Calculated results with some random noise added

{"compound": "rutile GeO2", "system": "N at a site normally held by O and Si substituting for Ge side by side", "method": "approximate HSE06", "remark": "N_O–Si_Ge(+4) has rearranged away from the named sites", "transition level for +4/0 relative to the VBM [eV]": 0.06}
{"compound": "monoclinic HfO2", "system": "empty Hf lattice site adjacent to F on the O sublattice", "method": "approximate HSE06", "remark": "the host may rearrange around F_O–v_Hf(-1)", "-1/-3 charge-state transition energy above the VBM [eV]": 1.58}
{"compound": "cuprite Cu2O", "system": "nearest-neighbor pair of a missing O atom and N at an O site", "method": "approximate HSE06", "remark": "at or just beyond a band edge in HSE06", "+1/0 thermodynamic level below the CBM [eV]": 2.12}
{"compound": "bixbyite In2O3", "system": "complex of a Mg atom occupying an In site and substitutional Mg on the In sublattice", "method": "approximate HSE06", "remark": "the host may rearrange around Mg_In–Mg_In(+1)", "ε(+1/0) referenced to the valence band edge [eV]": 0.29}
{"compound": "wurtzite GaN", "system": "C substituting for N adjacent to Ge on the Ga sublattice", "method": "approximate HSE06", "thermodynamic +1/0 level above the valence band [eV]": 0.1}
{"compound": "Au", "space_group": "Fm-3m", "system": "Mo migration by the vacancy mechanism, fcc, on Au's site, paired with a vacancy of Au", "method": "approximate r2SCAN", "long-range migration barrier (in all three dimensions) [eV]": 1.5}
{"compound": "alpha-Al2O3", "space_group": "R-3c", "system": "calcium on the aluminum site", "method": "approximate HSE06", "(0/-1) level measured from the valence band maximum [eV]": 0.94}
{"compound": "monoclinic ZrO2", "system": "V_Zr vacancy paired with a H atom at an interstitial site", "method": "approximate HSE06", "remark": "v_Zr can rearrange into a lower defect", "binding energy with the Fermi level at the conduction band's bottom [eV]": -0.3}
{"compound": "orthorhombic YF3", "system": "W_int^+2, unpaired electrons: 2", "method": "approximate r2SCAN", "activation energy for migration (along [0 1 0]) [eV]": 1.31}
{"compound": "diamond-cubic Ge", "space_group": "Fd-3m", "system": "complex of As at a Ge site and substitutional P on the Ge sublattice", "method": "approximate HSE06", "fixed-charge binding energy (q = +2) [eV]": -0.87}
{"compound": "diamond cubic Si", "space_group": "Fd-3m", "system": "Ga on Si's site next to interstitial Fe", "method": "approximate HSE06", "binding energy of the pair in charge state +1 [eV]": 1.02}
{"compound": "Hf0.5Zr0.5O2 in hafnia's polar orthorhombic form, with Hf and Zr in alternate (001) planes", "system": "La on Zr's site next to Si on Hf's site", "method": "approximate HSE06", "remark": "the host may rearrange around La_Zr–Si_Hf(+1); the host may rearrange around La_Zr–Si_Hf(+2)", "location of ε(+2/+1) above the valence band edge [eV]": 0.58}
{"compound": "anatase TiO2", "system": "nearest-neighbour pair of N at a site normally held by O and Al at a site normally held by Ti", "method": "approximate HSE06", "binding energy with the Fermi level at the conduction band's bottom [eV]": 0.09}
{"compound": "4H-SiC", "system": "S on C's site next to interstitial F", "method": "approximate HSE06", "pair binding energy at total charge +1 [eV]": 1.68}
{"compound": "wurtzite AlN", "system": "complex of substitutional Ga on the Al sublattice and S on the N site", "method": "approximate HSE06", "binding energy of the pair in charge state -1 [eV]": 0.76}
{"compound": "CoSi2", "space_group": "Fm-3m", "system": "interstitial C atom, fluorite-type", "method": "approximate r2SCAN", "remark": "The final single points moved r2SCAN's barrier by -0.31 eV, so it depends on the k-points, or on which electronic state a run finds; In r2SCAN a form with the displaced host atom further from the guest, or the host further rearranged, lies up to 0.5 eV below the lowest compact form", "migration enthalpy (at least along [0 1 1]) [eV]": 1.01}
{"compound": "ZnO", "system": "interstitial Mo, q = +4, wurtzite, unpaired electrons: 2", "method": "approximate HSE06", "remark": "In r2SCAN a form with the displaced host atom further from the guest, or the host further rearranged, lies up to 0.8 eV below the lowest compact form", "diffusion barrier (within the (0 0 1) plane) [eV]": 0.67}
{"compound": "rock-salt MgO", "system": "vacant O site paired with Li substituting for Mg at nearest-neighbour distance", "method": "approximate HSE06", "thermodynamic 0/-1 level above the valence band [eV]": 4.19}
{"compound": "hexagonal La2O3", "system": "F on O's site next to Zr on La's site", "method": "approximate HSE06", "ε(+1/0) − E_V [eV]": 4.83}
{"compound": "orthorhombic Si2N2O", "system": "nearest-neighbor pair of substitutional B on the Si sublattice and an Al atom occupying a Si site", "method": "approximate HSE06", "defect-pair binding energy for Al_Si(0) + B_Si(+1) → Al_Si–B_Si(+1) [eV]": 0.65}
{"compound": "β-Ga2O3", "system": "nearest-neighbour pair of the Hf-on-Ga substitution and a single Ge atom replacing Ga", "method": "approximate HSE06", "binding energy (positive if they attract) (between neutral defects) [eV]": 0.18}
{"compound": "BN", "space_group": "F-43m", "system": "silicon replacing a boron atom paired with a V_N vacancy", "method": "approximate HSE06", "remark": "v_N can rearrange into a lower defect", "complex binding energy for total charge -2 [eV]": 7.19}
{"compound": "zinc-blende CdTe", "system": "one Ga atom in place of a host Cd atom as a nearest neighbour of a single H interstitial", "method": "approximate HSE06", "stabilization energy of the pair in Ga_Cd(+1) + H_i(+1) → Ga_Cd–H_i(+2) [eV]": -0.38}
{"compound": "α-quartz SiO2", "space_group": "P3221", "system": "complex of a C_Si substitution and a S atom occupying an O site", "method": "approximate HSE06", "remark": "C_Si–S_O(-2) can rearrange into a lower defect; some electrons of C_Si–S_O(-2) may be the host's own; C_Si–S_O can rearrange into a lower defect; the host may rearrange around C_Si–S_O(-2)", "ε(-1/-2) above the valence band maximum [eV]": 7.88}